Properties predicted by machine learning for materials that may not exist (not first-principles results):

formula  space group  functional  optical absorption per unit volume of a small spherical particle in water between 700 and 1350 nm [μm²/μm³]
Hf3CuCa4  P4/mmm, #123  ML-DFT (r2SCAN)  5.6
Ga2RuCuLa  P4/nmm, #129  ML-DFT (r2SCAN)  4.9
Pt9RhCr2  P4/mmm, #123  ML-DFT (r2SCAN)  2.8
Ni2Nb2Y  I4/mmm, #139  ML-DFT (r2SCAN)  5.1
Sr3WSb4  Cmmm  ML-r²SCAN+rVV10  5.7
Au3ZrLa  Cmcm, #63  ML-DFT (r2SCAN)  5.9
Pd3In5  R-3m, #166  ML-DFT (r2SCAN)  3.6
In2Y3Gd3Sb3Te  I4/mmm, #139  ML-r²SCAN+rVV10  7.8
Sr2PdFe  R3m  ML-r²SCAN+rVV10  9
InHg2Ag3  C2/c, #15  ML-DFT (r2SCAN)  2.6
BiPt8Y3  R3m, #160  ML-DFT (r2SCAN)  4.7
Pt4ScCa3  P6mm, #183  ML-DFT (r2SCAN)  5.9
RhLaSb2  P4/nmm, #129  ML-r²SCAN+rVV10  6.1
PbSnIn8Tl  I4/mmm, #139  ML-DFT (r2SCAN)  1.5
Hg4Al2LaSr2  C2/m, #12  ML-r²SCAN+rVV10  5.6
Fe11Hf10YBa2  C2/m, #12  ML-DFT (r2SCAN)  5.0
Cu3Pd4Hf2  C2/m, #12  ML-DFT (r2SCAN)  5.6
La2CaPt2  P4/mbm  ML-DFT (r2SCAN)  6.2
Sc6AgCa  Cmmm, #65  ML-DFT (r2SCAN)  6.1
AuRh5Sc6  Cmmm, #65  ML-DFT (r2SCAN)  6.1
Y2PtGa  P4/mmm  ML-DFT (r2SCAN)  5.3
GaRhRuGe  P4/mmm, #123  ML-DFT (r2SCAN)  6.1
IrCo3La2  R-3m, #166  ML-DFT (r2SCAN)  3.7
Sr5Cu3  I4/mcm  ML-DFT (r2SCAN)  6.3
CNiRhIr  I-4m2, #119  ML-DFT (r2SCAN)  3.7
MoScSi  Pnma, #62  ML-DFT (r2SCAN)  4.4
AlZnIrPd  F-43m, #216  ML-DFT (r2SCAN)  6.1
NbZrSi4  I4/mcm, #140  ML-DFT (r2SCAN)  5.4
Zn6IrLa2  Fm-3m, #225  ML-DFT (r2SCAN)  6.4
Cu4Mg4HfSrAs4  Fddd, #70  ML-DFT (r2SCAN)  4.7
Y5Ge2C2S8  I4mm, #107  ML-DFT (r2SCAN)  4.0
GaNi15Ag3Ge8Rh5  P-3m1, #164  ML-DFT (r2SCAN)  5.0